| Crystal | Symmetry | Functional | Electrical resistivity at 300 K [micro-ohm cm] |
|---|---|---|---|
| TaAs3 | Fmmm | ML-r2SCAN meta-GGA | 49 |
| Zr2Ti2C3 | C2/m | ML-r2SCAN meta-GGA | 22.9 |
| terbium calcium germanide Tb2CaGe2 | P4/mbm | ML-r2SCAN meta-GGA | 60 |
| lanthanum ruthenium silicide LaRuSi | Pnma | ML-r2SCAN meta-GGA | 120 |
| copper gold germanide CuAuGe | I4/mmm | ML-PBEsol with spin–orbit coupling | 15.0 |
| Ir3Ru2W5Se25 | Cmc21 | ML-r2SCAN meta-GGA | 164 |
| Zr3In4GaCoAg | P4/mmm | ML-r2SCAN meta-GGA | 24.4 |
| samarium rhodium germanide SmRh6Ge4 | P-6m2 | ML-r2SCAN meta-GGA | 28.4 |
| intermetallic Hf2Ti | I4/mmm | ML-r2SCAN meta-GGA | 55 |
| DyFeB4 | Pbam | ML-r2SCAN meta-GGA | 38.8 |
| intermetallic MnAu3 | Pm-3m | ML-r2SCAN meta-GGA | 10.7 |
| scandium cadmium selenide Sc5CdSe5 | C2/m | ML-DFT (PBEsol) | 57 |
| LiY2AlB8 | Amm2 | ML-r2SCAN meta-GGA | 13.9 |
| Hf2CH2 | P-3m1 | ML-r2SCAN meta-GGA | 9.4 |
| TiTl | Pm-3m | ML-r2SCAN meta-GGA | 35.6 |
| iron vanadium germanide Fe2VGe | I4/mmm | ML-PBEsol with spin–orbit coupling | 28.5 |